In contrast, Zr2SGa has an ML-estimated coefficient of linear thermal expansion of 12.1 ppm/K.
We take the ML-estimated thermal expansion coefficient α of Cs2WO4 to be 30 10⁻⁶/K.
Be1.8Ni0.2SiO4 (room temperature) — ML-estimated linear thermal expansion coefficient: 6.6 ppm/°C
The ML-estimated coefficient of linear thermal expansion of Ti0.9Nb0.1 equals 14.4 10⁻⁶/K.